formula & symmetry & functional & me* [mₑ] \\
\hline
BaSrLa2Nb2O10 & C2/m & ML-r2SCAN & 1.32 \\
Hg6Te2MoO15 & Ia-3d, No. 230 & ML-r2SCAN & 0.36 \\
K4Rb2Ag3Sb3S12 & P-1, No. 2 & ML-r²SCAN+rVV10 & 0.64 \\
KThPa2O3N3 & C2/m, No. 12 & ML-r²SCAN+rVV10 & 5.1 \\
CdZnGa4O8 & P-4, No. 81 & ML-r2SCAN & 0.28 \\
KWBr6 & P21/m, No. 11 & ML-r²SCAN+U+rVV10 & 1.98 \\
Ga2SiO5 & P-1, No. 2 & ML-r2SCAN & 0.37 \\
Tl2Sc2SiS6 & C2/m & ML-r²SCAN+rVV10 & 0.86 \\
Cs2KAu3Ge2 & R-3m, No. 166 & ML-r²SCAN+rVV10 & 0.34 \\
MgSiO3 & R-3 & ML-r2SCAN & 0.41 \\
Ag2NiMgF6 & I41/a & ML-r²SCAN+U & 0.52 \\
MgBe2S3 & R3m, No. 160 & ML-r²SCAN+rVV10 & 0.49 \\
K3LiFeH6 & R-3c & ML-r²SCAN+rVV10 & 1.41 \\
K2Ni3F8 & C2/m, No. 12 & ML-r²SCAN+U & 14.6 \\
Tl8Pb16Br35F5 & Cm, No. 8 & ML-r²SCAN+rVV10 & 0.86 \\
Zr(SO4)2 & R3 & ML-r²SCAN+U & 3.8 \\
Ba3SeO5 & P4/ncc, No. 130 & ML-r2SCAN & 1.51 \\
KIrF6 & R-3 & ML-r2SCAN & 32 \\
LiP2O5 & Cmc21, No. 36 & ML-r²SCAN+U & 1.06 \\
YMgInCl6 & P-31c, No. 163 & ML-r²SCAN+rVV10 & 1.77 \\
Sr2BeTe3 & Pnma, No. 62 & ML-r²SCAN+rVV10 & 0.46 \\
ThAl3FeC4 & P-3m1, No. 164 & ML-HSE06 with spin-orbit coupling where it matters, over all directions & 0.56 \\
Sr2CaP2 & P21/c, No. 14 & ML-HSE06 with spin-orbit coupling where it matters, over all directions & 0.73 \\
FeCr2SnO6 & R3, No. 146 & ML-r²SCAN+U & 4.2 \\